Learned estimates of DFT results for known or invented materials:

Task: estimate the ML-r2SCAN+rVV10 with HSE06 band edges result for monolayer MoTe2 on Tl(10-10) (remark: this method failed a lab check).
Answer: Schottky barrier Φ_n 0.37 eV

Task: estimate the ML-r2SCAN+rVV10 with HSE06 band edges result for the TaC (100)–1L-MoSSe (Se side down) interface (remark: this method failed a lab check).
Answer: Schottky barrier Φ_n 0.38 eV

Task: estimate the ML-r2SCAN+rVV10 with HSE06 band edges result for the Ti (10-11)–1L-GaTe interface (remark: this method failed a lab check).
Answer: Schottky barrier Φ_n 0.97 eV

Task: estimate the ML-r2SCAN+rVV10 with HSE06 band edges result for monolayer BiOBr on PtTe2 (remark: this method failed a lab check).
Answer: Schottky barrier Φ_n -0.28 eV

Q: What does ML-r2SCAN+rVV10 with HSE06 band edges give for the 1T-TaSe2–1L-WSi2N4 interface (remark: this method failed a lab check)?
A: The Schottky barrier Φ_n is 2.01 eV.

Q: What does ML-r2SCAN+rVV10 with HSE06 band edges give for the Au (110)–1L-MoSSe (Se side down) interface (remark: this method failed a lab check)?
A: The Schottky barrier Φ_n is 0.74 eV.

Task: estimate the ML-r2SCAN+rVV10 with HSE06 band edges result for monolayer GeS on Sn(101) (remark: this method failed a lab check).
Answer: Schottky barrier Φ_n 1.02 eV

Q: What does ML-r2SCAN+rVV10 with HSE06 band edges give for the Ti (0001)–1L-ZrNCl interface (remark: this method failed a lab check)?
A: The Schottky barrier Φ_n is -0.23 eV.

Task: estimate the ML-r2SCAN+rVV10 with HSE06 band edges result for the Os (0001)–1L-Bi2Se3 interface (remark: this method failed a lab check).
Answer: Schottky barrier Φ_n -0.65 eV

Task: estimate the ML-r2SCAN+rVV10 with HSE06 band edges result for the NbSe2–1L-PtS2 interface (remark: this method failed a lab check).
Answer: Schottky barrier Φ_n 1.40 eV

Task: estimate the ML-r2SCAN+rVV10 with HSE06 band edges result for the TiSe2–1L-GeSe interface (remark: this method failed a lab check).
Answer: Schottky barrier Φ_n 1.80 eV

Q: What does ML-r2SCAN+rVV10 with HSE06 band edges give for monolayer PtS2 on TaN(100) (remark: this method failed a lab check)?
A: The Schottky barrier Φ_n is 1.13 eV.